Formula, Symmetry, System, Functional, Remark, (1+/0) CTL below the CBM [eV]
CaMg2As2, P-3m1, Ta on As's site, ML-DFT-HSE06, further charges may be stable, 1.3
orthorhombic P (elemental phosphorus), "Cmce, orthorhombic", Se on a lattice site (Se_P), ML-r2SCAN+rVV10 with HSE06 band edges, further charges may be stable, 0.3
HgBa2Te3, Cmc21, Te on Hg's site, ML-DD-RSH-CAM, further charges may be stable, 1.3
orthorhombic Li2MgBr4, "Cmmm, orthorhombic", vanadium atom occupying a Mg lattice site, ML-DFT-HSE06, further charges may be stable, 3.8
monoclinic Ti2RhIrAs2, "Pm, monoclinic", S atom occupying an As lattice site (S_As), ML-r2SCAN with HSE06 band edges, further charges may be stable, 0.1
YSc3O6, P21/m, N on O's site, ML-r2SCAN with HSE06 band edges, further charges may be stable, 2.8
orthorhombic KNaGeO3, "Pna21, orthorhombic", missing O atom (V_O), ML-r2SCAN with HSE06 band edges, further charges may be stable, 2.8
BaCsSeF, P4/nmm, F vacancy, ML-r2SCAN with HSE06 band edges, further charges may be stable, 1.0
triclinic Ba2Sr3W2N7, "P-1, triclinic", C atom occupying a N lattice site (C_N), ML-r2SCAN with HSE06 band edges, further charges may be stable, 1.9
rhombohedral Ba7Zr(BO3)6, "R-3, rhombohedral", Mg atom occupying a B lattice site (Mg_B), ML-DFT-HSE06, further charges may be stable, 4.9
orthorhombic CuMgMoO4, "Cmcm, orthorhombic", Li in an interstitial position (Li_i), ML-DFT-HSE06, further charges may be stable, 0.5
orthorhombic ordered Cs0.75K0.25Se, "Immm, orthorhombic", Ba atom occupying a Cs lattice site (Ba_Cs), ML-DFT-HSE06, further charges may be stable, 0.3
cubic ordered Ga0.25Al0.75N, "P-43m, cubic", Ta atom occupying an Al lattice site (Ta_Al), ML-DD-RSH-CAM, further charges may be stable, 1.1
Ca2P2S6, P21/c, Br on S's site, ML-r2SCAN with HSE06 band edges, further charges may be stable, 2.0
monoclinic AgSO3F (silver(I) fluorosulfate), "P21, monoclinic", C atom occupying an O lattice site (C_O), ML-r2SCAN with HSE06 band edges, further charges may be stable, 3.6
cubic ordered Ge0.125Si0.875, "P-43m, cubic", N atom occupying a Ge lattice site (N_Ge), ML-DFT-HSE06, further charges may be stable, 0.6
BaGa2Hf2O8, P21/c, Mn on Hf's site, ML-DFT-HSE06, further charges may be stable, 4.6
pseudobrookite-type Ga2TiO5, -, Cl atom occupying an O lattice site (Cl_O), ML-DFT-HSE06, further charges may be stable, 0.7
C19H20O, Cmc21, Cl on O's site, ML-r2SCAN+rVV10 with HSE06 band edges, further charges may be stable, 3.4
monoclinic BaGeO3 (barium metagermanate), "C2/c, monoclinic", Rh atom occupying a Ge lattice site (Rh_Ge), ML-r2SCAN with HSE06 band edges, further charges may be stable, 3.5
monoclinic Fr3VO3S, "P21/m, monoclinic", missing O atom (Va_O), ML-r2SCAN with HSE06 band edges, further charges may be stable, 2.1
orthorhombic Sc2O3 (scandium(III) oxide), "Pbcn, orthorhombic", Zr atom occupying a Sc lattice site (Zr_Sc), ML-DFT-HSE06, further charges may be stable, 0.5
monoclinic YAlS3O12, "C2/c, monoclinic", O self-interstitial (O_i), ML-r2SCAN with HSE06 band edges, further charges may be stable, 5.9
Hf7TiO16, P1, Nb on Hf's site, ML-DD-RSH-CAM, further charges may be stable, 1.5